{"compound": "interface between Pd2Si and AlGaN2(000-1)", "method": "ML-r2SCAN with HSE06 band edges", "remark": "this method failed a lab check", "electron Schottky barrier [eV]": 2.76}
{"compound": "2L-NbTe4I", "method": "ML-r2SCAN+rVV10", "remark": "this method failed a lab check", "work of separation [J/m^2]": 0.284}
{"compound": "MnRh2Al4", "space_group": "R-3m", "method": "ML-DFT (PBEsol)", "K0 [GPa]": 159}
{"compound": "Cd4Te3S", "space_group": "I-42m, No. 121", "system": "(001)-oriented surface", "method": "ML-r2SCAN+rVV10", "surface energy [J/m^2]": 0.48}
{"compound": "SmLu2SnClO6", "space_group": "P21", "method": "ML-r2SCAN meta-GGA", "static εr": 14.3}
{"compound": "NbOBr2Cl", "space_group": "C2, No. 5", "system": "Ni-on-O substitution", "method": "ML-HSE06 hybrid DFT", "remark": "further charges may be stable", "transition level ε(+/0) measured from the VBM [eV]": 2.00}
{"compound": "Au6SnGe3Si6P12", "space_group": "R3m", "method": "ML-r2SCAN meta-GGA", "r2SCAN electronic dielectric constant": 16.3}
{"compound": "a-SiAlON (23.1 at.% Si, 14.2 at.% Al, 53.3 at.% O and 9.4 at.% N)", "method": "ML-r2SCAN meta-GGA", "remark": "a learned potential made the glass", "estimated band gap Eg including band-tail states [eV]": 3.90}
{"compound": "Cu3W2O9", "space_group": "P-1", "method": "ML-r2SCAN and PBEsol+U", "static εr": 9.5}
{"compound": "SrLa2NbCuF14", "space_group": "C2/m, No. 12", "method": "ML-r2SCAN meta-GGA", "average electron effective mass [m₀]": 17.6}
{"compound": "Ca6RhHf", "space_group": "P-1", "method": "ML-r2SCAN meta-GGA", "estimated VBM–CBM gap [eV]": 0.00}
{"compound": "Sn2BiB4H3O13", "space_group": "Pmna, No. 53", "method": "ML-r2SCAN+rVV10", "effective mass of holes [m₀]": 4.3}
{"compound": "Ta6Fe", "space_group": "Fmm2, No. 42", "system": "(100)-oriented surface", "method": "ML-r2SCAN meta-GGA", "surface energy [J/m^2]": 2.73}
{"compound": "interface between Rh(111) and WSi-terminated W5Si3(110) (W5Si3 structure)", "method": "ML-r2SCAN+rVV10", "remark": "this method failed a lab check", "work of separation [J/m^2]": 5.46}
{"compound": "amorphous SiO2 covered by AuV", "method": "ML-r2SCAN meta-GGA", "remark": "a learned potential made the glass", "rigid work of separation [J/m^2]": 0.31}
{"compound": "Li3GeS2", "space_group": "P2/m, No. 10", "method": "ML-HSE06 hybrid DFT", "estimated VBM–CBM gap [eV]": 0.86}
{"compound": "Ca2Cu(AsO4)2·2H2O", "space_group": "P2_1/c, No. 14", "method": "ML-r2SCAN meta-GGA", "r2SCAN electronic dielectric constant": 3.16}
{"compound": "C3H8BrNPd", "space_group": "P2_1/c, No. 14", "system": "neutral vacant N site, μ_N at the N-rich limit", "method": "ML-r2SCAN meta-GGA", "ΔEf [eV]": 2.25}
{"compound": "MnCoSi4", "space_group": "P-1, No. 2", "method": "ML-r2SCAN meta-GGA", "K0 [GPa]": 173}
{"compound": "interface between Re(0001) and ThO2(110) (fluorite structure)", "method": "ML-r2SCAN+rVV10 with HSE06 band edges", "electron Schottky barrier [eV]": 2.77}
{"compound": "Mg2Ni6PtRh", "space_group": "Pm-3m", "method": "ML-DFT (PBEsol)", "elastic shear modulus [GPa]": 81}
{"compound": "BeIn2Se4", "space_group": "R3, No. 146", "method": "ML-r2SCAN and r2SCAN+rVV10", "static εr": 10.1}
{"compound": "amorphous Ti0.7La0.3O1.85 on In2AsP", "method": "ML-r2SCAN with hybrid band edges", "remark": "a learned potential made the glass; this method failed a lab check", "conduction band offset (Ti0.7La0.3O1.85 relative to In2AsP) [eV]": 2.05}
{"compound": "Ti2CoNi9", "space_group": "P4/mmm, No. 123", "method": "ML-r2SCAN meta-GGA", "heat of formation [eV atom⁻¹]": -0.28}